Learned estimates of DFT results for materials that may not exist (not simulated directly):

Ba$_{14}$Sm$_{7}$HfAu$_{14}$ (space group Pm, No. 6) was studied in ML-r2SCAN, where its plasma frequency equals 1.6 eV.
Within ML-r2SCAN+rVV10, Li4Mg2Bi2Se (space group P-3m1) is found to have a predicted band-gap energy of 1.1 eV.
Within ML-r2SCAN+rVV10, glassy P$_{54}$Ga$_{46}$ (mass density 2.435 g cm⁻³) (remark: a learned potential made the glass) is found to have an energy of formation from the elements of -0.3 eV per atom.
the ZnSnO$_{3}$(11-20) surface (space group R3c, No. 161) was studied in ML-PBEsol, where its IP equals 7.0 eV.
a NiPt electrode on a-HfO$_{2}$ was studied in ML-r2SCAN (remark: a learned potential made the glass; this method failed a lab check), where its effective gate work function φ$_{m}$,eff equals 4.8 eV.
a MgF$_{2}$(100) (P4$_{2}$/mnm)/Bi$_{2}$Se$_{3}$O$_{10}$(100) (C2/c) stack was studied in ML-r2SCAN+rVV10 (remark: this method failed a lab check), where its work of interfacial separation equals 0.5 J m⁻².
Within ML-r2SCAN, Ru₃ErO₉ (space group R-3m, no. 166) is found to have a rigidity modulus of 63 GPa.
Within ML-r2SCAN+rVV10, the neutral Sr vacancy in SrMgCdSe$_{3}$ (space group Pbam, No. 55) (Sr-rich) is found to have an energy of formation of 6.6 eV.
Within ML-r2SCAN+rVV10, Bi$_{2}$Se$_{3}$ monolayer contacted by MoSi$_{2}$(110) is found to have an unrelaxed interfacial cleavage energy of 1.2 J m⁻².
the junction between NaTa$_{0.25}$Sb$_{0.75}$O$_{3}$ and PbSnO$_{3}$, pseudomorphic on NdGaO$_{3}$(001) was studied in an ML model of a dielectric-dependent hybrid + SOC (remark: this method failed a lab check), where its valence-band offset (NaTa$_{0.25}$Sb$_{0.75}$O$_{3}$ minus PbSnO$_{3}$) equals -1.4 eV.
Within ML-r2SCAN, the neutral N vacancy in Hf$_{16}$B$_{2}$S$_{7}$N$_{7}$ (space group C2/m, No. 12) (N-rich) is found to have an energy of formation of 3.2 eV.
Within ML-HSE06, Sr4CdHgP4 (space group P-3m1) is found to have an optical dielectric constant of 8.
TiV$_{2}$O$_{7}$ (space group Pa-3, No. 205) was studied in ML-r2SCAN+U (remark: without LO-TO splitting), where its highest Γ-point phonon frequency equals 1067 1/cm.
Within ML-r2SCAN, Si$_{3}$N$_{4}$ (space group P31c, No. 159) is found to have a static dielectric constant κ of 7.
a HgCdTe$_{2}$(001) (P-4m2) [zincblende (100)]/La$_{2}$SiO$_{5}$(010) (P2$_{1}$/c) stack was studied in ML-r2SCAN+rVV10 (remark: this method failed a lab check), where its work of interfacial separation equals 0.5 J m⁻².
K$_{2}$HAsO$_{4}$·6H$_{2}$O (space group Cc, No. 9) (at 300 K) was studied in ML-r2SCAN, where its κ$_{L}$ (isotopically pure) equals 1.0 W/mK.